Estimates from a network trained on simulations:

ML-r2SCAN+U+rVV10 predicts that the (01-12) facet of NiGeF6 [R-3, #148] has a surface formation energy of 0.63 J/m^2.